Estimates, from a fitted model

# ML-estimated band gap [eV]; ML-estimated bulk modulus [GPa]
GdAl2.3Ga0.7B4O12 = 6.9, 184
RbB3P2Se10 (I41/a) = 2.5, 16.4
Nd0.98K0.02Mg3Sb3 = 0.56, 42.6
ErFe3(LaO3)4 = 2.2, 164
Y0.3Al0.7N = 4.1, 158
SrB4Se7 = 2.9, 43.0
Al3Ge0.95Zr0.05Ag3Se8 = 2.1, 41.6
H1.54Cu3.02Ti4.98O16 = 2.1, 119
Cl6Cs0.4PtTl1.6 = 1.9, 16.9
Cs2NPO4 = 4.1, 24.5
Pb0.91Sn0.09S = 0.49, 51
Al1.6In0.4O3 = 5.7, 183
Cs3BiO4 = 2.5, 29.3
LaFeS3 (Pnma) = 0.56, 75
Nd2MnNiO6 = 1.5, 170
Ba2OSb2Zn2 = 0.76, 45.9
Ba0.49Cs0.51Fe2Se3 (Cmcm) = 0.52, 25.7
Ba3HoInSe6 = 2.3, 42.4
Ga0.917In0.083As0.18Sb0.82 = 0.62, 59
Ag2HgSnTe4 = 0.33, 39.8
NaMnB3H2O7 = 4.4, 56
Na1.95K0.05CdGe2Se6 = 2.3, 22.8
CsInP2S6 = 3.0, 18.3
CoSi3P2.88Sn0.12 = 1.3, 117